Estimates, from a fitted model

For each compound: ML-estimated band gap energy [electron volts]; ML-estimated volume per atom [Å³]; ML-estimated highest phonon frequency [cm-1]
BaNa1.8Cs0.2SnS4: 3.19 26.8 370
RbSnAuSe3: 1.75 30.4 250
NbV2Ag2S8: 0.57 18.31 450
Ir0.9Sr0.1S2: 1.10 16.64 440
La1.8Y0.2O3: 5.38 17.50 550
orthorhombic Ba2TmGaSe5 (Cmc2_1): 2.18 28.5 270
Y0.47Lu0.53VO4: 3.65 13.11 900
CaP2PtO8: 2.54 12.11 1100
SnBiTe3: 0.17 33.2 170
GeHg3Se4: 1.03 26.5 260
NaY2Ti2S2O5: 2.14 15.07 680
Sr2CrMoI6: 1.48 36.1 230
Bi1.09Sb0.91YO4Cl: 2.26 16.28 570
VH4ClO4: 2.97 11.32 3300
orthorhombic Tl2CdSiS4 (Pmn2_1): 2.55 25.1 530
Na0.9Rb0.1GaSe2: 2.77 25.4 280
Sr2MnGe1.2Si0.8S6O: 3.27 22.8 700
Hg10Si16(Fe2O17)3: 3.05 12.41 1100
LaTmS2.1O0.9: 2.70 20.8 470
Se0.1S0.9: 2.42 25.6 490
SrSc2O4: 5.49 12.64 670
Si0.6Zn0.4P: 1.97 19.05 510
cubic Ag2F6NaTi (Fm-3m): 3.32 13.54 610
WSO: 1.87 14.67 640
NaZr2N3: 2.42 12.98 640
ZnS0.65Se0.35: 3.14 20.8 320
SrCeCuTe3 (Pnma): 1.22 30.7 180
Pb0.38Zn0.62O: 2.66 14.37 600
CsPr0.2Sm0.8CdSe3: 2.41 32.0 220
Zn2SiS4: 3.70 20.4 540
BiPdSeCl2: 1.06 24.1 300
CaMg2Br6: 6.16 28.8 290